Output of a DFT surrogate:

We ran ML-r2SCAN on amorphous S-Sb-Ag (32 at.% Sb and 5 at.% Ag, balance S) (remark: a learned potential made the glass) and found that its ε(0) is 19.4.
We ran ML-PBEsol on Zr3Sc3PtRh2 (space group No. 189) and found that its intrinsic resistivity at 300 K is 132 μΩ cm.
We ran ML-r2SCAN+rVV10 with HSE06 band edges on hydrogen at an interstitial site (H_i) in RbInS2 (space group No. 2) (at the chemical potential limit most favorable to the defect) (remark: further charges may be stable) and found that its formation energy (EF = Eg/2) is 1.12 eV.
We ran ML-r2SCAN+rVV10 with HSE06 band edges on monolayer PtS2 on TiSe2 (remark: this method failed a lab check) and found that its n-type SBH is 1.18 eV.